Learned estimates of DFT results for materials that may not exist:

crystal  space group  case  functional  remark  E_vac − E_VBM [eV]
Mg2SiP6PtPb(11-22)  #149  -  ML-r²SCAN  -  4.77
ZnHfN2  Pmc21  (010) surface  ML-r²SCAN  -  5.44
KCs2I3(100)  #12  -  ML-r2SCAN+rVV10  -  5.66
HfTiCaO5(100)  #15  -  ML-r²SCAN  -  6.59
GaSbTe(021)  #55  -  ML-r²SCAN  -  5.14
MoMgPbSrO6(110)  #82  -  ML-r²SCAN  -  5.36
CuSrF4(101)  #88  -  ML-r²SCAN  -  6.40
Cs2KRb3Mn3I12  P21/m  (111) surface  ML-r2SCAN+rVV10  -  5.39
ordered GeS0.5Se0.5(10-14)  #166  -  ML-r²SCAN  -  4.29
Sc18Mo2PoO36  P-3  (11-22) surface  ML-r²SCAN  -  6.48
BAl2N3(130)  #36  -  ML-r²SCAN  -  5.54
Mg30BiO32(001)  #123  -  ML-r2SCAN+rVV10  -  3.76
Zn2Ho2O5(112)  #15  -  ML-r²SCAN  4f levels left out  5.66
Cs2PdSi5S12  P-1  (1-11) surface  ML-r²SCAN  -  5.20
Cd2MgK2Te4(110)  #72  -  ML-r2SCAN+rVV10  -  4.56
SnNiCl6(211)  #51  -  ML-r2SCAN+U+rVV10  -  7.72
Zn3TeSe2(100)  #44  -  ML-r²SCAN  -  5.76
GaCsTe2(100)  #15  -  ML-r²SCAN  -  4.51
SrV2S5  Pmmn  (101) surface  ML-r²SCAN  -  5.16
Ni6SnO8  P4332  (100) surface  ML-r²SCAN  -  5.12
InAcF6(111)  #14  -  ML-r²SCAN  -  8.68
MgBaLi2Se3(100)  #12  -  ML-r²SCAN  -  5.03
GaAuBaSe3(210)  #103  -  ML-r2SCAN+rVV10  -  5.25
MgK6Cl8(111)  #64  -  ML-r2SCAN+rVV10  -  6.14
ScFe2P3O12  P2/c  (010) surface  ML-r²SCAN  -  7.61
TiY2O5(010)  #63  -  ML-r²SCAN  -  6.40
Au2MgSe4(001)  #62  -  ML-r²SCAN  -  5.71
Al2GaBeGeN5(310)  #36  -  ML-r2SCAN+rVV10  -  5.72
GeBPO5(011)  #59  -  ML-r2SCAN+rVV10  -  7.09
In2ZnSe4(0001)  #164  -  ML-r2SCAN+rVV10  -  4.84
Pb3Hg2TcZnO9(20-1)  #9  -  ML-r²SCAN  -  4.78
NaBaNdSi3O9  P212121  (011) surface  ML-r2SCAN+rVV10  4f levels left out  5.11